# Surrogate-model predictions for materials that may not exist

ML-r2SCAN+rVV10 gives P63/mmc Ti(0001) on I4/mmm TiAl3(001) (remark: this method failed a lab check) a work of separation of 4.2 J/m².

ML-r2SCAN+rVV10 predicts that Pnma SrCaGe(001) on top of I4₁/amd ZrSiO₄(100) (remark: this method failed a lab check) has a work of separation of 1.1 J/m².

ML-r2SCAN+rVV10 predicts that Fm3̄m Cu(110) on top of I4̄2d CuBSe₂(101) (remark: this method failed a lab check) has a work of separation of 1.8 J/m².

ML-r2SCAN+rVV10 gives Fm3̄m PbTe(110) on top of Pbam PbZrO₃(100) (remark: this method failed a lab check) a work of separation of 0.6 J/m².